{"compound": "Ni3Cu2Ba2", "space_group": "R3m", "method": "ML-r2SCAN", "bulk modulus under hydrostatic loading [GPa]": 51}